Machine-learning estimates, not calculations

| compound | system | method | migration barrier [eV] |
|---|---|---|---|
| θ-aluminum oxide | diffusion of aluminum-site potassium via aluminum vacancies, -5 charge state | surrogate r2SCAN | 2.84 |
| bixbyite indium(III) oxide | Br_{i} migration, +3 charge state | estimated r2SCAN | 1.48 |
| ordered crystalline IGZO | P_{i} migration, +3 charge state | ML-r2SCAN | 1.73 |
| zinc blende ZnS | diffusion of zinc-site germanium via zinc vacancies, neutral | ML-predicted r2SCAN | 1.85 |